Estimated by a model fitted to DFT

- monoclinic Ga2O3, (Cl_O + Y_Ga) complex: estimated HSE06 association energy ((Cl_O–Y_Ga)^+1 formed from Cl_O^+1 + Y_Ga^0, positive if bound) -0.15 eV